The (20-1) surface plane of monoclinic Cu13Al2SnS16 (Cm) was studied in ML-r²SCAN, where its surface energy equals 0.5 J m⁻².

Within ML-r²SCAN, the (103) surface of CaY2Ge2 (I4/mmm) is found to have a surface energy of 0.9 J m⁻².